Estimates, from a fitted model

For each compound: ML-estimated high-frequency dielectric constant; ML-estimated incompressibility [GPa]
Ca0.75Cu0.25F2 is 2.1 84
Nb3 O12 Rb1 Se2 is 4.2 57
Cd0.25Zn0.75Te is 7.2 47.1
Cl2 I1 Sn1 is 4.4 12.8
Br3 Dy3 I4 S3 Sn1 is 4.8 21.9
Au1 O6 Pr3 is 4.9 137
EuTm3Cd2P5 is 11 73
Sc2MnO4 [Fd-3m] is 3.9 171
In1 Li1 S1 Se1 is 4.8 38.5
Se3 Tb2 is 9 75
Mg1 O9 Ta2 Zn3 is 4.0 163
Mg1 Ni1 Sb4 Si2 is 18 63
Bi0.16Y0.84VO4 is 4.2 130